Estimates, from a fitted model

Columns: ML-estimated volume per atom [Å³]; ML-estimated enthalpy of formation from the elements [eV/atom]; ML-estimated modulus of compression [gigapascals]; ML-estimated θ_D [K]
Sm3Sn3WCl3O12: 15.48, -2.6, 102, 340
NaFeSe2: 24.5, -0.73, 26.7, 190
EuAl2S4: 22.9, -1.8, 43.2, 300
Lu3SnO3: 17.45, -2.9, 106, 290
Pr4S3PCl3: 24.8, -2.4, 57, 250
Ca3CuHg3F14: 13.60, -2.7, 78, 290
RbH4I6OCl: 28.8, -0.60, 10.7, 110
Cu2C: 11.00, 0.46, 145, 400